Estimates, from a fitted model

# ML-estimated lattice constant c [Angstrom]
SrAlSnH (P3m1) | 4.800
K(TiSe)2 (I4/mmm) | 14.00
SrFe1.3Co0.7As2 (I4/mmm, No. 139) | 12.55
TaBi2 (P63/mmc) | 6.94
Nd2Mn3Ag9P7 (P-6) | 4.248
Y8PtAl3 (P63mc, No. 186) | 7.54
H5C6RhS (P42/n, No. 86) | 5.58
LaCo2B2C (I4/mmm) | 10.10
Na4Hf2Si3O12 (R-3c, No. 167) | 12.23
YFeGe4 (P6/mmm) | 5.37
PtNiGe2.98Sn0.02 (I4mm, No. 107) | 12.87
Pr2Mn7B3 (P6/mmm, No. 191) | 5.90
La2Fe12As7 (P63/m, No. 176) | 4.589
As0.985S1.98O0.02 (P-3m1, No. 164) | 7.35
La3Rh29Si4B10 (P4/nmm, No. 129) | 5.62
CeIr2As1.94Sb0.06 (P4/nmm) | 9.13
NaCd(NO2)3 (R3, No. 146) | 10.29
Mg0.8Al0.1Li0.025Ni0.075B2 (P6/mmm, No. 191) | 5.25
CeP7Pt3 (R-3c, No. 167) | 10.05